Rough figures, taken from calculations and perturbed at random

[approximate DFT-HSE06] MgO (Fm-3m), Ga on Mg's site next to Na on Mg's site: E_bind (positive if bound) for Ga_Mg⁻ + Na_Mg⁻ ⇌ (Ga_Mg–Na_Mg)²⁻ = -0.42 eV
[approximate DFT-HSE06] diamond cubic Si (Fd-3m), Pt on Si's site next to interstitial Si (remark: Pt_Si–Si_i(0) has rearranged away from the named sites): E_bind (positive if bound) for neutral pair from neutral constituents = 4.3 eV